Machine-learning estimates for known or invented materials (not simulated directly)

We ran ML-r2SCAN on a (100) slab of Pt₅B₂P [I4/mcm] and found that its COOH adsorption energy (r2SCAN) is -1.17 eV.
We ran an ML model of the study of adsorption in HSE06+D4 (starting from r2SCAN's structures) on the (0001) surface of LiGaSi5As6 [P31m] and found that its H adsorption energy (HSE06+D4) is 0.61 eV.
We ran ML-r2SCAN on a (001) slab of hafnium rhenium nitride (Hf₂ReN₂) [I4/mmm] and found that its OOH adsorption energy (r2SCAN) is 2.26 eV.
We ran ML-RPBE on a (0001) slab of Ir (iridium) [P6₃/mmc] and found that its E_ads(S) from RPBE is -1.83 eV.
We ran ML-RPBE on a (0001) slab of strontium niobium oxide (Sr₈Nb₇O₂₄) [P3m1] and found that its E_ads(O) from RPBE is 2.24 eV.
We ran ML-RPBE on a (001) slab of TlAs₃Ca₆ [Cm] and found that its E_ads(H) from RPBE is -0.24 eV.
When a (100) slab of Ni₂Ge (dinickel germanide) [Pnma] is calculated with ML-RPBE, the E_ads(N) from RPBE is 1.01 eV.
When a (100) slab of Pd₅Co₅Ga₂ intermetallic [Cm] is calculated with an ML model of the study of adsorption in HSE06 (starting from r2SCAN's structures), the hybrid-DFT (HSE06) adsorption energy for *H is -0.41 eV.
When a (0001) slab of SbPbTe₃ [P3̄1m] is calculated with ML-RPBE, the RPBE adsorption energy of HCOO is 0.42 eV.
When a (100) slab of zirconium yttrium carbide (Zr₃YC) [Imm2] is calculated with an ML model of the study of adsorption in HSE06 (starting from r2SCAN's structures), the hybrid-DFT (HSE06) adsorption energy for *S is -3.88 eV.
When a (001) slab of zirconium titanium germanide (ZrTiGe) [P4/nmm] is calculated with an ML model of the study of adsorption in HSE06+D4 (starting from r2SCAN+rVV10's structures), the O adsorption energy (HSE06+D4) is -1.71 eV.
When a (100) slab of ScTaO₄ (scandium orthotantalate) [C2/m] is calculated with an ML model of the study of adsorption in HSE06 (starting from r2SCAN's structures), the HSE06 adsorption energy of OH is 2.25 eV.
When a (110) slab of Ga₂Ni intermetallic [Fd3̄m] is calculated with ML-RPBE, the RPBE adsorption energy of CO is -0.99 eV.
We ran ML-RPBE on the (010) surface of ZrTa2C3 [Immm] and found that its E_ads(N) from RPBE is 0.29 eV.
When a (114) slab of LaIr₅Ga₂ intermetallic [I4/mmm] is calculated with ML-RPBE, the RPBE adsorption energy of CO is -2.28 eV.
We ran ML-RPBE on a (111) slab of WP (tungsten monophosphide) [Cmcm] and found that its E_ads(H) from RPBE is -0.47 eV.
When the (001) surface of Li5Co7 [C2/m] is calculated with an ML model of the study of adsorption in HSE06 (starting from r2SCAN+rVV10's structures), the HSE06 adsorption energy of CO is -1.02 eV.
We ran ML-BEEF-vdW, on RPBE's structures on the (130) surface of Ti15Si3Ni2C5 [Cmcm] and found that its adsorption energy ΔE_H calculated with the BEEF-vdW functional is -1.13 eV.
We ran ML-r2SCAN on a (011) slab of HoScGa intermetallic [Pnma] and found that its DFT-r2SCAN adsorption energy of atomic carbon is 1.00 eV.
We ran ML-RPBE on a (101̄) slab of Cr₄Ni₂Pu₅ intermetallic [C2/m] and found that its RPBE adsorption energy of OH is -1.52 eV.
We ran ML-BEEF-vdW, on RPBE's structures on a (103) slab of SrSc₈NbGa₂₆BO₅ [I4mm] and found that its adsorption energy ΔE_O calculated with the BEEF-vdW functional is -1.48 eV.
We ran ML-RPBE on a (101) slab of yttrium manganese scandium sulfide (Y₂MnScS₆) [P2₁/c] and found that its E_ads(H) from RPBE is -0.25 eV.
When a (100) slab of calcium niobium oxide (CaNbO₃) [Pnma] is calculated with ML-RPBE, the RPBE adsorption energy of CH₃ is 0.17 eV.
When a (001) slab of hafnium germanide (Hf₅Ge₉) [P4/n] is calculated with ML-r2SCAN, the DFT-r2SCAN adsorption energy of atomic chlorine is -1.30 eV.